Estimated by a model fitted to DFT

Within ML-predicted r2SCAN+rVV10, P63/mmc Ru(10-10) on P42/mnm GeO2(101) (remark: this method failed a lab check: work of separation) is found to have a work of separation (WoS) of 2.64 J/m².

a BaZrO3(110) (Pm-3m)/BiOI(001) (P4/nmm) junction was studied in ML-predicted r2SCAN+rVV10, where its work of separation (WoS) equals 0.29 J/m².